| compound | space group | theory | result |
|---|---|---|---|
| CsRb3Ba3PbSe20 | Cm | ML-r2SCAN+rVV10 | energy separation to the next conduction band 0.29 eV |
| Sc2Hf3Ag4 | C2/m, no. 12 | ML-DFT-r2SCAN | lightness (L*) 78.6 |